A fitted model's guesses for possibly hypothetical materials.

ML-r²SCAN+rVV10 run on ordered CdTe0.8Se0.2 (space group R3m) finished: predicted change in the smallest direct energy gap per unit volumetric strain = -1.89 eV
ML-r²SCAN+rVV10 run on CuC8H16S4Br (space group I4) finished: predicted change in the smallest direct energy gap per unit volumetric strain = -0.32 eV
ML-r2SCAN run on YSrF7 (space group P21/c) finished: predicted change in the smallest direct energy gap per unit volumetric strain = 0.01 eV
ML-r2SCAN run on SrZr4(PO4)6 (space group R-3) finished: predicted change in the smallest direct energy gap per unit volumetric strain = -3.84 eV
ML-r²SCAN+rVV10 run on PbZrBr6 (space group C2/m) finished: predicted change in the smallest direct energy gap per unit volumetric strain = 1.73 eV
ML-r²SCAN+rVV10 run on Al2SnTe (space group I-42d) finished: predicted change in the smallest direct energy gap per unit volumetric strain = 0.16 eV
ML-r2SCAN run on AlAsS4 (space group P-42c) finished: predicted change in the smallest direct energy gap per unit volumetric strain = 1.74 eV
ML-r2SCAN run on K4MoO5 (space group P-1) finished: predicted change in the smallest direct energy gap per unit volumetric strain = -0.22 eV
ML-r²SCAN+rVV10 run on Ba2AgAs (space group R3m) finished: predicted change in the smallest direct energy gap per unit volumetric strain = 0.58 eV
ML-r2SCAN run on NiIn2S4 (space group C2/m) finished: predicted change in the smallest direct energy gap per unit volumetric strain = 1.17 eV
ML-r²SCAN+U run on MnGaV2O8 (space group P-1) finished: predicted change in the smallest direct energy gap per unit volumetric strain = 2.00 eV
ML-r2SCAN run on Ca5Si2O8(GeO3) (space group P2_1/c) finished: predicted change in the smallest direct energy gap per unit volumetric strain = -4.59 eV